Estimates for ideal, clean interfaces

| compound | method | remark | interfacial work of separation [J/m2] |
|---|---|---|---|
| Li(110) on MoO3(100) (molybdite structure) | ML-r2SCAN+rVV10 | this method failed a lab check: a work of adhesion's change between two substrates | 4.1 |
| MgPd(110)/NiSb(10-10) | ML-r2SCAN+rVV10 | - | 1.6 |
| bcc W(110)/Bi2In4S9(100) | ML-r2SCAN+rVV10 | this method failed a lab check: work of separation | 1.7 |
| Dy2O2Te(103)/SnSb2Te4(0001) | ML-r2SCAN+rVV10 | - | 0.3 |
| Li(110)/Ti-terminated Ti3AlC2(0001) | ML-r2SCAN+rVV10 | this method has passed no lab check, and failed one on pairs that react | 1.9 |
| P63/mmc Os(10-11) on P63/mmc La(0001) | ML-r2SCAN+rVV10 | - | 4 |
| rhombohedral InSe(0001)/BiCuS2(100) | ML-r2SCAN+rVV10 | - | 0.3 |
| Mo3Ge(100)/W5Si3(100) | ML-r2SCAN+rVV10 | - | 3.9 |
| Y2BiO2(101)/ZrSi2(001) | ML-r2SCAN+rVV10 | - | 1.3 |
| SrSi6N8(010)/TlF(100) | ML-r2SCAN+rVV10 | - | 0.4 |
| PbF2(110)/Ge3N4(10-10) | ML-r2SCAN+rVV10 | - | 1.3 |
| Pnma MoO3(100) on Fd-3m La2Zr2O7(110) | ML-r2SCAN+rVV10 | - | 0.4 |
| YIr2(110)/MgSe(100) | ML-r2SCAN+rVV10 | this method failed a lab check: work of separation | 1.8 |
| LaMg3(110)/VIr3(110) | ML-r2SCAN+rVV10 | - | 4 |
| Im-3m Ta(110) on Pn-3m Ag2O(100) | ML-r2SCAN+rVV10 | this method failed a lab check: work of separation | 5.4 |
| Ag(100)/Pt(111) | ML-r2SCAN+rVV10 | - | 3.2 |
| Ti6O(0001)/Ta3AlC2(0001) | ML-r2SCAN+rVV10 | - | 5.2 |
| Ti(10-11)/Nb6C5(021) | ML-r2SCAN+rVV10 | - | 5.3 |
| WN(10-12)/InP(110) | ML-r2SCAN+rVV10 | this method failed a lab check: work of separation | 2.8 |
| Au(110)/SrAg5(0001) | ML-r2SCAN+rVV10 | - | 2.4 |
| Pnma Sb2Se3(101) on F-43m ZnSe(110) | ML-r2SCAN+rVV10 | - | 0.3 |
| Cmcm ZrSi(010) on Cmcm LaRh(001) | ML-r2SCAN+rVV10 | - | 2.5 |
| Ge2As2Te5(0001)/RbBr(100) | ML-r2SCAN+rVV10 | - | 0.2 |
| Rh(111)/Cr2O3(0001) | ML-r2SCAN+rVV10 | this method failed a lab check: work of separation | 1.7 |
| La(111)/Ti-terminated Ti5Si3(0001) | ML-r2SCAN+rVV10 | this method has passed no lab check, and failed one on pairs that react | 2.5 |
| RuB2(001)/SnO2(100) | ML-r2SCAN+rVV10 | this method failed a lab check: work of separation | 1.9 |
| PdSb2(111)/CaMg2N2(0001) | ML-r2SCAN+rVV10 | this method failed a lab check: work of separation | 1.2 |
| Mo3B2(110)/Al(110) | ML-r2SCAN+rVV10 | - | 3.8 |
| Bi(01-12)/CrB(111) | ML-r2SCAN+rVV10 | - | 1.8 |
| HfTe2(0001)/Mo3Si(110) | ML-r2SCAN+rVV10 | - | 1.8 |
| Pd2Si(10-10)/Ba2ZnAs2(010) | ML-r2SCAN+rVV10 | this method failed a lab check: work of separation | 1.5 |
| K(100)/Ag2ZnSnS4(001) | ML-r2SCAN+rVV10 | this method failed a lab check: work of separation | 0.8 |